ML estimates (not calculations).

non-crystalline BMgOx (B:Mg = 84:16); ML-r2SCAN+rVV10 (remark: a learned potential made the glass); mass density: 2.10 g/cm³
amorphous In60Zn21Sn12Ga7 oxide; ML-r2SCAN+rVV10 (remark: a learned potential made the glass); mass density: 6.56 g/cm³
non-crystalline Si₀.₄₅Ga₀.₃Al₀.₂₅Ox; ML-r2SCAN+rVV10 (remark: a learned potential made the glass); mass density: 3.12 g/cm³
amorphous Ta48Zr30La22 oxide; ML-r2SCAN+rVV10 (remark: a learned potential made the glass); mass density: 6.96 g/cm³
amorphous Pb61Ti39 oxide; ML-r2SCAN+rVV10 (remark: a learned potential made the glass); mass density: 7.00 g/cm³
amorphous Sb41Se52Te7; ML-r2SCAN+rVV10 (remark: a learned potential made the glass); mass density: 5.31 g/cm³
non-crystalline P₀.₄₅Si₀.₄₄Al₀.₁₁Ox; ML-r2SCAN+rVV10 (remark: a learned potential made the glass); mass density: 2.37 g/cm³
non-crystalline LaTiNbOx (La:Ti:Nb = 81:13:6); ML-r2SCAN+rVV10 (remark: a learned potential made the glass); mass density: 5.95 g/cm³
non-crystalline Ge₀.₇₄Ti₀.₁₈Al₀.₀₈Ox; ML-r2SCAN+rVV10 (remark: a learned potential made the glass); mass density: 3.61 g/cm³
non-crystalline Sc₀.₄Ba₀.₃₆Hf₀.₂₄Ox; ML-r2SCAN+rVV10 (remark: a learned potential made the glass); mass density: 5.73 g/cm³
amorphous Ga72Sn28 oxide; ML-r2SCAN+rVV10 (remark: a learned potential made the glass); mass density: 5.76 g/cm³
non-crystalline NbTiHfOx (Nb:Ti:Hf = 85:9:6); ML-r2SCAN+rVV10 (remark: a learned potential made the glass); mass density: 4.40 g/cm³
non-crystalline Al₀.₆₂Ca₀.₂₆Nb₀.₁₂Ox; ML-r2SCAN+rVV10 (remark: a learned potential made the glass); mass density: 3.28 g/cm³
non-crystalline P₀.₄₃Bi₀.₃₂Nb₀.₂₅Ox; ML-r2SCAN+rVV10 (remark: a learned potential made the glass); mass density: 5.09 g/cm³
non-crystalline Si₀.₄₁La₀.₃₂Al₀.₂₇Ox; ML-r2SCAN+rVV10 (remark: a learned potential made the glass); mass density: 4.04 g/cm³
amorphous As81Al15Ti4 oxide; ML-r2SCAN+rVV10 (remark: a learned potential made the glass); mass density: 3.85 g/cm³
non-crystalline Al₀.₄₉Si₀.₂₆Ca₀.₂₅Ox; ML-r2SCAN+rVV10 (remark: a learned potential made the glass); mass density: 2.81 g/cm³
non-crystalline aluminum boron calcium oxynitride (Al₀.₅₉B₀.₃₅Ca₀.₀₆O₀.₆₀₂N₀.₅₇₉); ML-r2SCAN+rVV10 (remark: a learned potential made the glass); mass density: 2.78 g/cm³
non-crystalline GaBaAlOx (Ga:Ba:Al = 82:9:9); ML-r2SCAN+rVV10 (remark: a learned potential made the glass); mass density: 5.03 g/cm³
non-crystalline Ta₀.₆₄In₀.₃₆Ox; ML-r2SCAN+rVV10 (remark: a learned potential made the glass); mass density: 7.58 g/cm³
amorphous Mo52Si39Mg9 oxynitride with 20% N; ML-r2SCAN+rVV10 (remark: a learned potential made the glass); mass density: 4.10 g/cm³
non-crystalline tantalum hafnium silicon oxynitride (Ta₀.₄₈Hf₀.₃₇Si₀.₁₅O₁.₈₃N₀.₂₇₃); ML-r2SCAN+rVV10 (remark: a learned potential made the glass); mass density: 7.82 g/cm³
non-crystalline Ta₀.₄₂Si₀.₂₉Hf₀.₁₅Al₀.₁₄Ox; ML-r2SCAN+rVV10 (remark: a learned potential made the glass); mass density: 5.71 g/cm³
amorphous Si66Ta34 oxide; ML-r2SCAN+rVV10 (remark: a learned potential made the glass); mass density: 4.07 g/cm³